cubic TiN (100)/orthorhombic Sr₃GeO (010) Schottky contact by ML-r²SCAN+rVV10 with HSE06 band edges (remark: this method failed a lab check) => Schottky barrier height for electrons 0.70 eV
Mg4SiSc3 (Pmm2) by ML-r2SCAN meta-GGA => Drude plasma energy ħΩ_p 2.89 eV
NiZn₁₆Zr₂ (R3m, rhombohedral) by ML-r2SCAN meta-GGA => room-temperature resistivity 29.5 μΩ-cm
SrLaAlO₄ (SLAO) (I4mm, tetragonal), (100) face by an ML model of the study of adsorption in HSE06 (starting from r²SCAN's structures) => HSE06 ΔE_ads(H) 0.55 eV
Ge₂P₂Se₆ (R3̄, rhombohedral) by ML-r²SCAN+rVV10 => average electron effective mass 0.42 m0
CaGe on InP(001) by ML-r²SCAN with HSE06 band edges (remark: this method failed a lab check) => Schottky barrier height for electrons -0.01 eV
Ag₃Ca₂₈Na (R3̄m, rhombohedral) by ML-r2SCAN meta-GGA => Drude plasma energy ħΩ_p 2.66 eV
P₂Se₇W (P1̄, triclinic), Cl substituting for Se (Cl_{Se}), optimal growth conditions for forming the defect by ML-r²SCAN+rVV10 with HSE06 band edges (remark: further charges may be stable) => defect formation enthalpy with the Fermi energy at midgap 1.00 eV